Estimates, from a fitted model

ML-estimated bulk modulus [GPa]:
ZrNa4O4 60
TiNaKSi3H4O11 45
Be3Al1.97Cr0.03Si6O18 180
Y6Se5 74
ZnPt4P2 180
NiLi3Si4 77
Ag2AsVO2 80
MnK2P2O6 54